| Formula | Space group | Case | Functional | Remark | Result |
|---|---|---|---|---|---|
| film of crystalline HfAlC2 on a-Al2O3, with 7 interfacial O atoms per nm² | - | - | ML-r2SCAN | a learned potential made the glass | rigid work of separation 2.0 J/m2 |
| BiAlO3/AgNb0.25Sb0.75O3 heterojunction, (001) orientation, at the in-plane lattice constant of LaAl0.5Ga0.5O3 | - | - | an ML model of a dielectric-dependent hybrid + SOC | this method failed a lab check | barrier height for electrons going from the first layer to the second layer -0.7 eV |
| Ba5Li3La3Zn3P9 | P2/m | - | ML-r2SCAN | - | shear modulus 34 GPa |
| Ac3MnN5 | I4/mcm | neutral nitrogen vacancy defect, at the N-rich extreme | ML-r2SCAN+rVV10 | - | formation energy 0.7 eV |
| LaAl0.5Y0.5O3/SrZr0.5Hf0.5O3 heterojunction, (001) orientation, at the in-plane lattice constant of BaSnO3 | - | - | an ML model of a dielectric-dependent hybrid + SOC | this method failed a lab check | barrier height for electrons going from the first layer to the second layer -0.9 eV |
| amorphous Ge45As25Te22Se8 | - | - | ML-r2SCAN+rVV10 | a learned potential made the glass | modulus of elasticity 36 GPa |
| Ca9Si3N2 | P3m1 | - | ML-r2SCAN | without LO-TO splitting | highest phonon wavenumber at q = 0 (without LO–TO splitting) 467 cm-1 |
| AcAs3O9 | C2/c | - | ML-r2SCAN+U | - | shear modulus 29 GPa |
| Ag | Fm-3m | dilute Se solute | ML-r2SCAN | - | E_sol relative to the pure solute element 0.1 eV |
| Fm-3m CoSi2(111) on Pna21 CdP2(100) | - | - | ML-r2SCAN+rVV10 with HSE06 band edges | this method failed a lab check | n-type Schottky barrier 1.1 eV |
| GdSn2V8SbO28 | P-1 | nitrogen-for-oxygen substitution | ML-DD-RSH-CAM | further charges may be stable | acceptor level (0/−) above Ev 3.5 eV |
| Hf3Sc2Ti2Zn2Pt3 | P-62m | - | ML-PBEsol | - | electrical resistivity at 300 K 100 μΩ·cm |
| film of crystalline NbZrN2 on a-HfSiO4 | - | - | ML-r2SCAN | a learned potential made the glass | rigid work of separation 1.0 J/m2 |
| CdBeTe2 | I-42d | - | ML-HSE06 | - | optical permittivity ε_opt 7.1 |
| Ra2ZnSb2 | Pna21 | (110) facet, from the bulk band edges | ML-r2SCAN | - | VBM depth below vacuum 2.9 eV |
| MgMnGe2O6 | P-3m1 | - | ML-r2SCAN+rVV10 | - | estimated band gap 1.2 eV |
| amorphous In30S44Te26 | - | - | ML-r2SCAN with HSE06's shift | a learned potential made the glass; this method failed a lab check | estimated Tauc gap energy ET 1.0 eV |
| YGa3As3Ru8C | C2/m | - | ML-r2SCAN | - | plasma frequency ωp 2.9 eV |
| SnTeSe | C2/m | - | ML-r2SCAN+rVV10 | - | estimated band gap 0.0 eV |
| AlN(0001) covered by NbNi3 | - | - | ML-r2SCAN with HSE06 band edges | this method failed a lab check | n-type Schottky barrier 2.9 eV |
| amorphous Lu53Pd47 | - | - | ML-r2SCAN | a learned potential made the glass | formation energy relative to the pure elements -0.8 eV/atom |
| non-crystalline As24Zr5Se71 | - | - | ML-r2SCAN+rVV10 | a learned potential made the glass | modulus of elasticity 15 GPa |
| C12H10MgO5S | C2/c | N on O's site | ML-HSE06 | further charges may be stable | acceptor level (0/−) above Ev 1.8 eV |
| VMoO2 | P63/mmc | - | ML-r2SCAN+U | - | bulk modulus 202 GPa |
| SrHfO3/Sr0.5Pb0.5TiO3 heterojunction, (001) orientation, at the in-plane lattice constant of La0.5Bi0.5Ga0.25Sc0.75O3 | - | - | an ML model of a dielectric-dependent hybrid + SOC | this method failed a lab check | barrier height for holes going from the first layer to the second layer -1.5 eV |
| LuZr2AlO6 | P21/m | - | ML-r2SCAN | - | effective mass of electrons 2.1 m₀ |
| crystalline WNbC2 on amorphous ZrO2 | - | - | ML-r2SCAN | a learned potential made the glass; this method failed a lab check | effective metal work function 4.1 eV |
| Zr7UPb7O31 | P1 | neutral O vacancy, O-rich | ML-r2SCAN | - | formation energy 1.1 eV |
| CsRbNpF6 | P-31c | - | ML-r2SCAN | - | estimated band gap 2.0 eV |
| Sr2GdLuSi4Ge4N14 | P-4 | iron-for-silicon substitution | ML-HSE06 | further charges may be stable | donor level (+/0) above Ev 0.8 eV |
| OsRh2 | Pmmn | (001) facet | ML-r2SCAN | - | surface energy γ 2.7 J/m2 |
| Sc3Si2 | P4/mbm | - | ML-r2SCAN | - | electrical resistivity at 300 K 58 μΩ·cm |